Estimates for ideal, clean interfaces

At the ML-estimated r2SCAN+rVV10 level, Cmce Ga (100)/P6_3/mmc CuS (0001) shows a work of separation of 1.2 J/m².

According to ML-estimated r2SCAN+rVV10, Cmcm Nb2B3 (010)/Pnma Ni2Si (100) has a work of separation of 4.9 J/m².

According to ML-estimated r2SCAN+rVV10, Pm-3m Ni3Si (100)/Pnma Ca2Sn (100) (remark: this method failed a lab check: work of separation) has a work of separation of 2.2 J/m².

At the ML-estimated r2SCAN+rVV10 level, Pmn21 Ag3AsS4(010) on P41212 TeO2(110) shows a work of separation of 0.4 J/m².

According to ML-estimated r2SCAN+rVV10, I-42d CuBSe2 (101)/I-42m Cu2ZnGeS4 (001) has a work of separation of 0.8 J/m².

At the ML-estimated r2SCAN+rVV10 level, R-3m PtCoO2 (11-20)/Cmcm TlI (001) (remark: this method failed a lab check: work of separation) shows a work of separation of 0.9 J/m².

According to ML-estimated r2SCAN+rVV10, Fm-3m ScB12 (110)/R-3 Mo3Te4 (01-12) has a work of separation of 1.4 J/m².

At the ML-estimated r2SCAN+rVV10 level, R-3c Ni3C (10-14)/Pmmn RuB2 (001) shows a work of separation of 4.7 J/m².

At the ML-estimated r2SCAN+rVV10 level, Pnma Co2Si (100)/C2/m As2Te3 (201) (remark: this method failed a lab check: work of separation) shows a work of separation of 2.7 J/m².

At the ML-estimated r2SCAN+rVV10 level, P4/mmm CuAu (001)/P6_3/mmc Co (10-11) shows a work of separation of 3.6 J/m².

At the ML-estimated r2SCAN+rVV10 level, the interface between RuAl (110) and HfGeO4 (001) (remark: this method failed a lab check: a work of adhesion's change between two substrates) shows a work of separation of 1.6 J/m².

At the ML-estimated r2SCAN+rVV10 level, P6_3/mmc Er (10-10)/Pnma IrSi (011) shows a work of separation of 4.3 J/m².

According to ML-estimated r2SCAN+rVV10, Pm-3m BaMoO3 (111)/Cmcm Hf3AlN (001) has a work of separation of 2.7 J/m².

According to ML-estimated r2SCAN+rVV10, P6_3/mmc AuSn (0001)/Fm-3m TaN (100) has a work of separation of 1.6 J/m².

According to ML-estimated r2SCAN+rVV10, P-6m2 MoP (0001)/P6_3/mmc Pm (0001) has a work of separation of 3.7 J/m².

According to ML-estimated r2SCAN+rVV10, the interface between Au (111) and GaN (10−10) (remark: this method failed its lab check) has a work of separation of 1.6 J/m².